Machine-learning estimates, not calculations

With estimated HSE06, we obtain for In on Hf's site next to interstitial F in HfO2 (space group Pca21) a binding energy (positive if they attract) (In_Hf(0) + F_i(+1) → In_Hf–F_i(+1)) of 0.97 eV.